Surrogate-model predictions

rock-salt TiC, Ti-site Zn with an adjacent Ti vacancy by ML-r2SCAN => kinetic barrier to long-range diffusion 4.86 eV
β-Ga2O3, first-neighbour pair formed by an extra Cr atom between lattice sites and Ga at an interstitial site by estimated HSE06 => binding energy (positive if they attract) (Cr_i(0) + Ga_i(+1) → Cr_i–Ga_i(+1)) 0.84 eV
4H-SiC, nearest-neighbour pair of the Cl_C substitutional defect and interstitial Mn by ML-predicted HSE06 => energy gain upon Cl_C(+3) + Mn_i(+1) → Cl_C–Mn_i(+4) -1.35 eV
monoclinic HfO2, O monovacancy directly beside interstitial Cu by ML-predicted HSE06 => binding energy (positive if they attract) (v_O(-2) + Cu_i(-1) → v_O–Cu_i(-3)) 1.47 eV
rutile (TiO2), one Ni atom in place of a host Ti atom adjacent to interstitial C by ML-predicted HSE06 => equilibrium binding energy at mid-gap 1.14 eV
wurtzite GaN, single Y atom replacing Ga in the first coordination shell of one Si atom in place of a host Ga atom by ML-HSE06 => complex binding energy, Si_Ga(+1) + Y_Ga(0) → Si_Ga–Y_Ga(+1) 0.14 eV
fluorite CaF2, Al_Ca-La_Ca complex by ML-estimated HSE06 (remark: shallow levels aren't counted) => 0/-1 thermodynamic level (from VBM) 9.25 eV
c-Si, Pd on Si's site next to Pt on Si's site by surrogate HSE06 (remark: shallow levels aren't counted) => transition level above valence band (+2/+1) 0.06 eV
2H-WS2, Na_W-V_W complex by surrogate HSE06 => binding energy for all-neutral constituents 2.53 eV
quartz (SiO2) [P3221], nearest-neighbour configuration of the K_i defect and Ca at a site normally held by Si by ML-HSE06 => pair binding energy (Ca_Si(0) + K_i(+1) → Ca_Si–K_i(+1)) 1.56 eV
rock-salt MgO, C on the Mg sublattice directly beside the Ca-on-Mg substitution by estimated HSE06 => pair binding energy (C_Mg(-1) + Ca_Mg(0) → C_Mg–Ca_Mg(-1)) 0.55 eV
BAs [F-43m], Ti_B with a neighbouring V_B with charge -2, zinc-blende by estimated r2SCAN => migration energy 3.6 eV
GeO2 [P42/mnm], Ga interstitial in the +1 charge state, rutile by ML-estimated r2SCAN => activation energy for migration 0.52 eV
monoclinic ZrO2, substitutional iron on the zirconium sublattice next to a tantalum atom occupying a zirconium site by ML-HSE06 => neutral complex dissociation energy 3.6 eV
hafnon, HfSiO4, silver on the hafnium site paired with substitutional aluminum on the silicon sublattice by estimated HSE06 => pair binding energy for a Fermi level at the valence band's top 0.34 eV
wurtzite AlN, Fe_Al substitutional defect paired with K occupying one Al site at nearest-neighbour distance by estimated HSE06 (remark: shallow levels aren't counted) => +1/0 charge-state transition energy above the VBM 0.75 eV
orthorhombic NiSi, O(Si) diffusing via V(Si) by surrogate r2SCAN => hopping barrier for long-range diffusion 1.62 eV
β-Si3N4, Ge_Si-Nb_Si complex by ML-predicted HSE06 (remark: shallow levels aren't counted) => charge transition level (-1/-2) below the conduction band minimum 1.21 eV
zinc-blende CdTe, interstitial Hf atom, q = +2 by ML-r2SCAN => long-range migration barrier 1.25 eV
germanium, Na interstitial beside Bi at a Ge site by estimated HSE06 (remark: shallow levels aren't counted) => E(+2/0) − E_VBM 0.58 eV
zincite (ZnO), Mo on Zn's site next to Zr on Zn's site by ML-predicted HSE06 (remark: shallow levels aren't counted) => distance of the +4/+3 level below the conduction band 1.55 eV
zinc-blende InP, complex of Ga in place of one P atom and Ge in place of one In atom by ML-estimated HSE06 => stabilization energy of the pair in Ga_P(-1) + Ge_In(+1) → Ga_P–Ge_In(0) 0.83 eV
2H-MoS2, Se on S's site next to interstitial Ni by surrogate HSE06 => binding energy evaluated at the valence band's top -0.08 eV
cubic GaAs, nearest-neighbor pair of a Fe_Ga substitution and fluorine substituting for arsenic by ML-HSE06 => binding energy of the neutral pair 1.2 eV